Surrogate-model predictions

formula & theory & remark & work of separation (WoS) [J/m2] \\
\hline
Cmcm YSi(001) on Fm-3m Pd(100) & ML-r2SCAN+rVV10 & - & 3.91 \\
FeAl$_6$(111)/Cu(111) & ML-r2SCAN+rVV10 & - & 2.94 \\
Cu(111)/ThSe$_2$(001) & ML-r2SCAN+rVV10 & this method failed a lab check: work of separation & 1.56 \\
TbZn(110)/Hf$_3$Te$_2$(001) & ML-r2SCAN+rVV10 & - & 1.21 \\
Pb(100)/Ir$_3$Ge$_7$(100) & ML-r2SCAN+rVV10 & - & 1.36 \\
P63/mmc Os(0001) on Fm-3m K2PdCl6(100) & ML-r2SCAN+rVV10 & this method failed a lab check: work of separation & 0.51 \\
LaCuOSe(101)/rhombohedral Al$_2$O$_3$(0001) & ML-r2SCAN+rVV10 & - & 1.43 \\
R-3m PdCoO2(0001) on P63/m Si3N4(10-10) & ML-r2SCAN+rVV10 & this method failed a lab check: work of separation & 3.94 \\